| compound | space group | case | functional | remark | result |
|---|---|---|---|---|---|
| rhombohedral Ga2O3(10-11) on top of cubic GaAs(110) | - | - | ML-r2SCAN+rVV10 with HSE06 band edges | - | valence band offset ΔEv (positive if lower in the substrate) -3.57 eV |
| bilayer CsHg5Br11 | - | - | ML-r2SCAN+rVV10 | this method failed a lab check | separation energy per unit area 0.315 J/m^2 |
| Mg3Zn7F20 | P2/m | - | ML-r2SCAN meta-GGA | - | electronic dielectric permittivity εel (r2SCAN meta-GGA) 2.25 |
| interface of AlxGa1−xSb (x = 0.75) with GaAs1−xSbx (x = 0.875) grown on InAs0.375P0.625(001) | - | - | ML-HSE06+SOC | this method failed a lab check | valence band offset ΔEv (positive if lower in the second layer) -0.23 eV |
| 3C-Ag(111)/orthorhombic Sc2Se3(001) Schottky contact | - | - | ML-r2SCAN+rVV10 with HSE06 band edges | this method failed a lab check | electron Schottky barrier 0.25 eV |
| Si(110) contacted by ScGe, with segregated Zn | - | - | ML-r2SCAN with HSE06 band edges | this method failed a lab check | electron Schottky barrier 0.42 eV |
| zinc-blende lutetium(III) nitride | - | neodymium substituting for lutetium | an ML model of the study of a defect (r2SCAN+rVV10, against HSE06's band edges) | further charges may be stable | defect formation energy for a midgap Fermi level, minimized over the allowed atomic chemical potentials 0.41 eV |
| Ba2InTeS5 | No. 99 | - | ML-r2SCAN+rVV10 | - | enthalpy of formation -1.31 eV per atom |
| Pt4Te7 (11-20) | No. 156 | - | ML-r2SCAN+rVV10 | - | work function 4.81 eV |
| Se67Te31Ga2 glass | - | - | ML-r2SCAN+rVV10 | a learned potential made the glass | modulus of elasticity in tension 15.1 GPa |
| YN | I41md | - | ML-r2SCAN meta-GGA | - | modulus of rigidity 87 GPa |
| NaErHg2 | No. 225 | - | ML-r2SCAN meta-GGA | - | intrinsic resistivity at 300 K 20.8 micro-ohm cm |
| VCo2Cu (130) | No. 15 | - | ML-r2SCAN meta-GGA | - | surface energy per unit area 2.47 J/m^2 |
| TaW2Mo | No. 225 | - | ML-r2SCAN, quasi-harmonic to first order | - | mean linear thermal expansion coefficient at 300 K from r2SCAN 4.8 10⁻⁶/K |
| Ba2Pd6BSb (10-14) | No. 166 | - | ML-r2SCAN meta-GGA | - | work function 3.22 eV |
| Zn2GaFe12C3 | No. 15 | neutral carbon vacancy, C-rich | ML-r2SCAN meta-GGA | - | E_f 0.30 eV |
| Mo2Se5 | No. 12 | molybdenum vacancy | ML-DD-RSH-CAM | further charges may be stable | acceptor ionization energy (0/-1) 0.50 eV |
| BaZr2O5 | P1 | - | ML-r2SCAN meta-GGA | - | directionally averaged lattice thermal conductivity κl at 300 K for a monoisotopic composition (Peierls–Boltzmann equation, r2SCAN) 1.67 W/m·K |
| Ba3ScAg7O8 | No. 166 | - | ML-r2SCAN meta-GGA | - | orientation-averaged linear expansion coefficient α(300 K) 11.8 10⁻⁶/K |
| Er2Os | No. 62 | - | ML-r2SCAN meta-GGA | - | bulk modulus K 90 GPa |
| AgNPo2 | No. 65 | - | ML-r2SCAN+rVV10 | - | intraband plasma frequency 5.35 eV |
| BiTeSbO6 | No. 58 | - | ML-HSE06 hybrid DFT | - | predicted band gap 3.32 eV |
| Fm-3m Pt(100) on R-3m SrCN2(01-12) | - | - | ML-r2SCAN+rVV10 with HSE06 band edges | this method failed a lab check | electron Schottky barrier 2.52 eV |
| HfO2-Nb2O5-SiO2 glass (molar ratio 75.1:10.5:14.4) | - | - | ML-r2SCAN+rVV10 | a learned potential made the glass | formation energy per atom -3.44 eV per atom |